Estimates, from a fitted model

Columns: ML-estimated melting point T_m [K]; ML-estimated thermal conductivity [W/m·K]; ML-estimated volume per atom [Å³]; ML-estimated bulk modulus K [GPa]
VH5 is 410, 6.6, 7.54, 24
nickel(III) chloride is 650, 2.63, 20.8, 25
CsTiNO (Pnma) is 1500, 2.74, 18.51, 66
Ba3Sr4 is 950, 12.2, 58.5, 11
SbSe is 890, 1.03, 27.4, 40
KNd2TaO6 (C2/m) is 2200, 1.71, 15.12, 100
Y3Ti5 is 1600, 7.4, 22.6, 70
Rb5LaI6Br2 is 870, 0.456, 45.8, 12
KInI4 (P21/c) is 590, 0.422, 44.6, 10
RbSb7 is 650, 4.13, 35.2, 21
Yb2Pt2O5 is 1900, 6.0, 12.65, 170
KLa2CuS4 is 1500, 1.37, 25.1, 50
La3Al5S12 is 1500, 1.64, 22.0, 62
MgSn2O5 is 2100, 9.7, 12.20, 160
Rb2CeCl6 is 760, 1.02, 30.8, 14
Ce3Cu2Sb4As is 1500, 1.33, 25.1, 69
Mg3B2Te6 is 970, 2.32, 27.8, 28
CeK8O6 is 1200, 2.02, 20.2, 42
Zn4Sn2S7(SH)2 is 1000, 2.20, 21.3, 34
BaSnZnSe4 is 1300, 0.85, 30.2, 29
CsRb2InCl6 (Fm-3m) is 960, 0.64, 32.9, 15
P9SbTe6 is 730, 1.63, 25.9, 27
Ru7C3 is 1900, 15.8, 11.31, 310
Cs3YBr6 is 1100, 0.52, 42.3, 13